Neural-network predictions for possibly hypothetical materials.

When Ca2Ni2Rh4B (I4/mmm) is calculated with ML-r2SCAN, quasi-harmonic to first order, the mean linear thermal expansion coefficient at 300 K from r2SCAN is 11.1 10⁻⁶/K.
When Al2Cd2Ge4O13 (P21, No. 4) is calculated with ML-r²SCAN, the α_V/3 at 300 K is 3.6 10⁻⁶/K.
When Ba2NdN2 (Immm, No. 71) is calculated with ML-r2SCAN, quasi-harmonic to first order, the mean linear thermal expansion coefficient at 300 K from r2SCAN is 13.0 10⁻⁶/K.
When C4H8Br4O2Sn (Pbcn, No. 60) is calculated with ML-r²SCAN, the α_V/3 at 300 K is 27.5 10⁻⁶/K.
We ran ML-r2SCAN, quasi-harmonic to first order on ZrCrGe (Pnma, No. 62) and found that its mean linear thermal expansion coefficient at 300 K from r2SCAN is 9.4 10⁻⁶/K.
We ran ML-r²SCAN on Y2SnSe (R-3m, No. 166) and found that its α_V/3 at 300 K is 11.6 10⁻⁶/K.
We ran ML-r2SCAN, quasi-harmonic to first order on Sn2NiSi (R3m) and found that its mean linear thermal expansion coefficient at 300 K from r2SCAN is 12.2 10⁻⁶/K.
We ran ML-r²SCAN on Ga6Rb2O (Fm-3m, No. 225) and found that its α_V/3 at 300 K is 23.9 10⁻⁶/K.
We ran ML-r²SCAN on Ba5Ta4O15 (P-3m1, No. 164) and found that its α_V/3 at 300 K is 11.1 10⁻⁶/K.
When ZrPd2Al3 (P6/mmm, No. 191) is calculated with ML-r²SCAN, the α_V/3 at 300 K is 10.2 10⁻⁶/K.
When Mg2NbN3 (P21) is calculated with ML-r²SCAN, the α_V/3 at 300 K is 6.0 10⁻⁶/K.
When YSi2 (I4/mmm) is calculated with ML-r2SCAN, quasi-harmonic to first order, the mean linear thermal expansion coefficient at 300 K from r2SCAN is 17.5 10⁻⁶/K.
When NaBa3Y3Si6O20 (Ama2, No. 40) is calculated with ML-r2SCAN, quasi-harmonic to first order, the mean linear thermal expansion coefficient at 300 K from r2SCAN is 6.9 10⁻⁶/K.
We ran ML-r2SCAN, quasi-harmonic to first order on V6Fe7CoN6 (I41/amd, No. 141) and found that its mean linear thermal expansion coefficient at 300 K from r2SCAN is 8.1 10⁻⁶/K.
When Na4TaNb3O12 (R3, No. 146) is calculated with ML-r²SCAN, the α_V/3 at 300 K is 13.3 10⁻⁶/K.
When La3In11 (Immm, No. 71) is calculated with ML-r2SCAN, quasi-harmonic to first order, the mean linear thermal expansion coefficient at 300 K from r2SCAN is 17.9 10⁻⁶/K.
When W3B2 (I41/amd, No. 141) is calculated with ML-r²SCAN, the α_V/3 at 300 K is 5.4 10⁻⁶/K.
When V3Se4 (P63/m) is calculated with ML-r²SCAN, the α_V/3 at 300 K is 13.4 10⁻⁶/K.
When Na6Ti8Nb4O3 (P1) is calculated with ML-r²SCAN, the α_V/3 at 300 K is 16.0 10⁻⁶/K.
When K2MgBr4 (Fd-3m) is calculated with ML-r2SCAN+rVV10, quasi-harmonic to first order, the mean linear thermal expansion coefficient at 300 K from r2SCAN is 28.0 10⁻⁶/K.
When RhGa6 (C2/c, No. 15) is calculated with ML-r²SCAN, the α_V/3 at 300 K is 17.1 10⁻⁶/K.
We ran ML-r2SCAN, quasi-harmonic to first order on TiSi2N4 (P-3m1, No. 164) and found that its mean linear thermal expansion coefficient at 300 K from r2SCAN is 6.0 10⁻⁶/K.
We ran ML-r2SCAN, quasi-harmonic to first order on La5Mg4Ga (F-43m, No. 216) and found that its mean linear thermal expansion coefficient at 300 K from r2SCAN is 13.8 10⁻⁶/K.
We ran ML-r²SCAN on CBTS (P3121, No. 152) and found that its α_V/3 at 300 K is 12.9 10⁻⁶/K.
We ran ML-r²SCAN on Rh2ZnGa (I4/mmm, No. 139) and found that its α_V/3 at 300 K is 10.3 10⁻⁶/K.
We ran ML-r2SCAN, quasi-harmonic to first order on Fe3AlC (Pm-3m, No. 221) and found that its mean linear thermal expansion coefficient at 300 K from r2SCAN is 10.3 10⁻⁶/K.
When Zn3MnSe4 (I-42m) is calculated with ML-r2SCAN+rVV10, the α_V/3 at 300 K is 6.7 10⁻⁶/K.
We ran ML-r2SCAN, quasi-harmonic to first order on VNb2Zn3 (C2/m, No. 12) and found that its mean linear thermal expansion coefficient at 300 K from r2SCAN is 10.2 10⁻⁶/K.
When Na5Hg2 (Ibam, No. 72) is calculated with ML-r2SCAN, quasi-harmonic to first order, the mean linear thermal expansion coefficient at 300 K from r2SCAN is 36.7 10⁻⁶/K.
When manganese germanium diarsenide (P4332, No. 212) is calculated with ML-r²SCAN, the α_V/3 at 300 K is 7.9 10⁻⁶/K.
We ran ML-r²SCAN on Ba10Hf3Zr5Ni2 (P4/mmm, No. 123) and found that its α_V/3 at 300 K is 14.1 10⁻⁶/K.
We ran ML-r²SCAN on Ba4Ti3O10 (I4/mmm, No. 139) and found that its α_V/3 at 300 K is 12.2 10⁻⁶/K.